{"formula": "F-43m InSb(100) on C2/c MgGeO3(110)", "xc": "ML-r²SCAN+rVV10", "interface dipole [eV]": 0.3}
{"formula": "AlxGa1−xSb (x = 0.5625)/In0.0625Ga0.9375As0.3125Sb0.6875 heterojunction (substrate: InAs0.625P0.375(110))", "xc": "ML-HSE06 + SOC", "predicted band gap of In0.0625Ga0.9375As0.3125Sb0.6875 [eV]": 0.44}
{"formula": "fluorite CaF2", "case": "S at the F position", "xc": "ML-DD-RSH-CAM", "remark": "further charges may be stable", "(0/−1) acceptor level below the conduction band [eV]": 5.3}
{"formula": "SrNaScSe3", "sg": "P-1", "xc": "ML-r²SCAN + SOC", "valence-band linear Rashba/Dresselhaus spin-splitting coefficient [eV Å]": 0.000}